LaHfTi₄Sb₈Pd₈ (space group Cmcm) by ML-r2SCAN (remark: without LO-TO splitting) → highest phonon wavenumber at q = 0 (without LO–TO splitting) 254 cm-1
HfNi₆Si₄ (space group R-3m) by ML-HSE06 → predicted energy gap 0.00 eV
MgCu₂/AlGaSb₂ (110) metal-semiconductor junction by ML-r2SCAN → energy per unit interface area 0.53 J/m2
Ca₅Ir₃O₁₁ (space group C2/m) by ML-HSE06 → predicted energy gap 0.62 eV
Rb3HgNi2F9 (space group P42nm) by ML-r2SCAN+U → mh 3.8 m_0
β-(Al₀.₃₇₅Ga₀.₆₂₅)₂O₃–β-AlGaO₃ heterointerface grown on β-Ga₂O₃(001) by an ML model of a dielectric-dependent hybrid+SOC (remark: this method failed a lab check) → barrier height for electrons going from β-Al₀.₇₅Ga₁.₂₅O₃ to β-AlGaO₃ 0.27 eV
HfAlZrON glass (20.8 at.% Hf, 18.6 at.% Al, 4.9 at.% Zr, 8.4 at.% O and 47.3 at.% N) by ML-r2SCAN+rVV10 (remark: a learned potential made the glass) → Young's modulus E 179 GPa
AlTa₇O₁₉ (space group P-6c2), magnesium incorporated on the aluminum sublattice, at the allowed chemical potentials that minimize its formation energy by ML-r2SCAN with HSE06 band edges (remark: further charges may be stable) → defect formation energy at mid-gap 0.49 eV
titanium aluminum tungsten oxide glass (Ti₀.₄₅Al₀.₃₈W₀.₁₇O₁.₉₈) by ML-r2SCAN with HSE06's shift (remark: a learned potential made the glass; this method failed a lab check) → predicted Eg (Tauc) 4.09 eV
SiAlBON glass (19.5 at.% Si, 14.5 at.% Al, 7.4 at.% B, 32.2 at.% O and 26.4 at.% N) by ML-r2SCAN+rVV10 (remark: a learned potential made the glass) → Young's modulus E 151 GPa
Si-Sb-As-Te glass (28 at.% Sb, 26 at.% As and 13 at.% Te, balance Si) by an ML model of a learned potential → mass density (ρ) 4.85 g cm⁻³
film of P4/nmm LaOF (001) on Pm-3m BaZrO₃ (100) by ML-r2SCAN+rVV10 with HSE06 band edges → barrier height for holes going from LaOF to BaZrO₃ 0.53 eV
Tb₂Hf₂O₇ (space group C2/m), native oxygen interstitial by ML-DD-RSH-CAM (remark: further charges may be stable; 4f levels left out) → (1-/0) defect level above the top of the valence band 3.73 eV
amorphous Sb62Ta38 oxynitride with 36% N by an ML model of a learned potential → mass density (ρ) 6.08 g cm⁻³
lithium hexafluorophosphate (space group R-3), native lithium interstitial, at the allowed chemical potentials that minimize its formation energy by ML-r2SCAN with HSE06 band edges (remark: further charges may be stable) → defect formation energy at mid-gap -0.12 eV
(1 0 -1) Rb₂TiPb₂Se₃S₄ surface (space group P2₁/m) by ML-r2SCAN → VBM depth below vacuum 4.41 eV